Machine-learning estimates (not first-principles results).

amorphous Si2Nb2O9 on Si; ML-r2SCAN with hybrid band edges (remark: a learned potential made the glass; this method failed a lab check); electron barrier: 0.64 eV
Ba2Ni(BO3)2 (C2/m); ML-r2SCAN+U+rVV10 and HSE06; electronic permittivity: 3.31
Li2ZnSi2Ge2Se10 (P-3m1); ML-G0W0 with spin-orbit coupling; predicted band gap: 1.53 eV
AlGaAs2(100) [P-4m2] [zincblende (110)] covered by SiC(110) [F-43m]; ML-r2SCAN+rVV10 with HSE06 band edges; valence offset (film less substrate): -0.93 eV